ML estimates for materials that may not exist.

| crystal | functional | density [g/cm³] |
|---|---|---|
| amorphous Ge–Mg–O–N (28 at.% Ge, 10.3 at.% Mg, 52.4 at.% O and 9.3 at.% N) | an ML model of a learned potential | 3.62 |
| amorphous GaAsTeS (atomic ratio Ga:As:Te:S = 9:44:10:37) | an ML model of a learned potential | 3.91 |
| amorphous Si25.2La9.8O65 | an ML model of a learned potential | 3.43 |
| amorphous Si87Sc13 oxynitride with 22% N | an ML model of a learned potential | 2.58 |
| amorphous Ta–Si–Al–O–N (16.2 at.% Ta, 15.5 at.% Si, 3.5 at.% Al, 41.5 at.% O and 23.4 at.% N) | an ML model of a learned potential | 5.28 |
| amorphous SbS (atomic ratio Sb:S = 43:57) | an ML model of a learned potential | 4.10 |
| amorphous As oxynitride with 37% N | an ML model of a learned potential | 3.96 |
| amorphous Ge34As5Se61 | an ML model of a learned potential | 4.22 |
| amorphous Sb55Al35Ti10 oxide | an ML model of a learned potential | 4.10 |
| amorphous La59Si30Mn11 oxynitride with 8% N | an ML model of a learned potential | 5.11 |
| amorphous Ti16.5Si10.4Ta5.5O67.6 | an ML model of a learned potential | 3.99 |
| amorphous GaTeSeS (atomic ratio Ga:Te:Se:S = 31:14:39:16) | an ML model of a learned potential | 4.46 |
| amorphous La13.2Al12.4Si12O62.4 | an ML model of a learned potential | 4.09 |
| amorphous AsSbS (atomic ratio As:Sb:S = 14:5:81) | an ML model of a learned potential | 2.57 |
| amorphous GeSiAsTe (atomic ratio Ge:Si:As:Te = 10:8:27:55) | an ML model of a learned potential | 5.01 |
| amorphous AsTeSe (atomic ratio As:Te:Se = 27:48:25) | an ML model of a learned potential | 5.11 |
| amorphous GeSiS (atomic ratio Ge:Si:S = 20:15:65) | an ML model of a learned potential | 2.12 |
| amorphous GaGeSiS (atomic ratio Ga:Ge:Si:S = 5:15:28:52) | an ML model of a learned potential | 2.33 |
| amorphous Ge18Si6As57Te19 | an ML model of a learned potential | 4.79 |
| amorphous Si–Ta–Sc–O–N (26.8 at.% Si, 3.8 at.% Ta, 3.8 at.% Sc, 59.8 at.% O and 5.9 at.% N) | an ML model of a learned potential | 2.99 |
| amorphous GeTeS (atomic ratio Ge:Te:S = 13:74:13) | an ML model of a learned potential | 5.19 |
| amorphous Si93Sr7 oxynitride with 35% N | an ML model of a learned potential | 2.73 |
| amorphous GeAsTeS (atomic ratio Ge:As:Te:S = 5:29:55:11) | an ML model of a learned potential | 5.08 |
| amorphous SbTeSe (atomic ratio Sb:Te:Se = 19:46:35) | an ML model of a learned potential | 5.51 |
| amorphous GeSbSe (atomic ratio Ge:Sb:Se = 14:10:76) | an ML model of a learned potential | 4.33 |
| amorphous Sb43Ga7S28As22 | an ML model of a learned potential | 4.98 |
| amorphous GeAsSbSeS (atomic ratio Ge:As:Sb:Se:S = 20:7:7:45:21) | an ML model of a learned potential | 3.80 |
| amorphous Si51Sr29Ta20 oxide | an ML model of a learned potential | 4.15 |
| amorphous Pt63Ti22Si15 oxide | an ML model of a learned potential | 4.44 |
| amorphous Si41Sc33Al26 oxide | an ML model of a learned potential | 2.85 |
| amorphous La15.9Ga13.3Ta7.7O63.1 | an ML model of a learned potential | 6.04 |
| amorphous SiAsTe (atomic ratio Si:As:Te = 37:52:11) | an ML model of a learned potential | 4.07 |